# Values estimated by a neural network for possibly hypothetical materials (not calculations)

Task: estimate the ML-DFT-r2SCAN result for the (21-30) facet of W6Mo (space group R-3, no. 148).
Answer: work function Φ 4.39 eV

Task: estimate the ML-r2SCAN and r2SCAN+rVV10 result for Sr3Al2As4 (space group C2/c).
Answer: static dielectric constant κ 15.4

Task: estimate the ML-DFT-r2SCAN result for amorphous Hf41La36Cr23 oxide (remark: a learned potential made the glass).
Answer: static relative permittivity 19.9

Task: estimate the ML-DFT-r2SCAN result for an Y2Au/AlAs(001) Schottky junction.
Answer: γ_int -0.77 J/m^2

Task: estimate the ML-r2SCAN+D3 result for a-Ga0.06Sb0.2S0.74 (remark: a learned potential made the glass).
Answer: formation energy per atom (ΔEf) -0.13 eV atom⁻¹

Task: estimate the ML-HSE06 + SOC result for the In0.75Ga0.25As0.75Sb0.25/AlAs0.625Sb0.375 heterojunction, pseudomorphic on GaSb(001) (remark: this method failed a lab check).
Answer: hole barrier from In0.75Ga0.25As0.75Sb0.25 into AlAs0.625Sb0.375 0.20 eV

Q: What does ML-HSE06 + SOC give for the GaAs0.75Sb0.25/AlAs0.5Sb0.5 heterojunction, pseudomorphic on GaAs0.25Sb0.75(001) (remark: this method failed a lab check)?
A: The hole barrier from GaAs0.75Sb0.25 into AlAs0.5Sb0.5 is 0.45 eV.

Task: estimate the ML-HSE06 + SOC result for the Mg0.375Zn0.625O/Al0.0625Ga0.9375N heterojunction, pseudomorphic on ZnO(0001) (remark: this method failed a lab check).
Answer: electron barrier from Mg0.375Zn0.625O into Al0.0625Ga0.9375N -0.16 eV

Q: What does ML-DFT-r2SCAN give for the (111) facet of Cu2VO5 (space group P2_1/c, no. 14) (from the bulk band edges)?
A: The valence band maximum below the vacuum level is 6.90 eV.

Q: What does ML-DFT-r2SCAN give for a-Si0.55Zr0.23P0.22O2.11 (remark: a learned potential made the glass)?
A: The static relative permittivity is 6.04.

Q: What does ML-r2SCAN, quasi-harmonic to first order give for Al9Ni2Pd9Pb3 (space group R3m, no. 160)?
A: The average linear CTE at 300 K (r2SCAN) is 13.6 10⁻⁶/K.

Q: What does ML-r2SCAN+rVV10 give for Ca3Ga2Te2S4 (space group R-3m, no. 166)?
A: The estimated Eg is 1.13 eV.

Q: What does ML-r2SCAN+U give for Sc7V9In14O45 (space group R3, no. 146)?
A: The hole effective mass mh* is 16.4 m0.

Q: What does ML-r2SCAN+rVV10 give for the (11-22) facet of RuB2 (space group P6/mmm, no. 191)?
A: The work function Φ is 5.11 eV.

Task: estimate the ML-DFT-r2SCAN result for CsCuRhF6 (space group P4_2nm, no. 102).
Answer: estimated Eg 0.51 eV

Q: What does ML-r2SCAN with HSE06 band edges give for a NbPt2/InAlP2(001) Schottky junction (remark: this method failed a lab check)?
A: The Ec − EF at the interface is 1.10 eV.

Q: What does ML-DFT-r2SCAN give for Ca2ZnIrO6 (space group C2/m, no. 12)?
A: The CBM effective mass is 1.92 m0.

Task: estimate the ML-HSE06 on a learned potential's paths result for Ba vacancy (V_Ba) diffusion in BaTiO3 (space group R-3, no. 148) (ion charge: 2, path: the easiest).
Answer: migration barrier Em 1.01 eV

Q: What does ML-DFT-HSE06 give for Al_Zn in Mg2ZnO3 (space group P-3m1, no. 164) (remark: further charges may be stable)?
A: The (+/0) thermodynamic transition level above the valence band edge is 5.00 eV.

Q: What does ML-r2SCAN+rVV10 with HSE06 band edges give for N_Se in HfSe3 (space group P2_1/m, no. 11) (remark: further charges may be stable)?
A: The acceptor ionization energy (0/-) is 0.39 eV.

Task: estimate the ML-DFT-r2SCAN result for CsSnBi (space group C222_1, no. 20).
Answer: r2SCAN-calculated ε_inf 10.8

Task: estimate the ML-r2SCAN+U result for Ba3Ru4(PO4)6 (space group P2_1, no. 4).
Answer: CBM effective mass 21.3 m0

Q: What does ML-DFT-r2SCAN give for the Ti_W–W_Ti double antisite in TiW2Si6 (space group C222, no. 21) (charge: 0)?
A: The antisite pair formation energy (nearby sites) is 0.06 eV.

Task: estimate the ML-DFT-r2SCAN result for a neutral Ca vacancy in CaIr2Si2 (space group I4/mmm) (Ca-rich).
Answer: formation energy 3.70 eV

Task: estimate the ML-r2SCAN+D3 result for amorphous As24Sb19Se57 (remark: a learned potential made the glass).
Answer: estimated Eg (without band tails) 1.56 eV

Q: What does ML-r2SCAN+rVV10 give for K2ScInCl6 (space group R3)?
A: The E_form is -2.11 eV atom⁻¹.

Q: What does ML-DFT-r2SCAN give for the (210) surface of TiTcSi4 (space group P21/m)?
A: The surface energy γ is 1.85 J/m^2.

Q: What does ML-r2SCAN+D4 give for TaNbBa2Se8 (space group Pmm2, no. 25)?
A: The G is 16.6 GPa.

Q: What does ML-r2SCAN+U give for CaCo2Hg3Ru2O12 (space group P-1, no. 2)?
A: The E_form is -1.17 eV atom⁻¹.

Task: estimate the ML-r2SCAN+rVV10 result for OsGaGe (space group P4/nmm, no. 129).
Answer: estimated Eg 0.00 eV

Q: What does ML-r2SCAN+rVV10 give for the interface between Pd(111) and Sb2O3(100) (remark: this method failed a lab check)?
A: The separation work is 0.99 J/m^2.

Q: What does ML-DFT-r2SCAN give for Sr4Y21AlIn2Cu2 (space group Cmme, no. 67)?
A: The plasma frequency is 1.28 eV.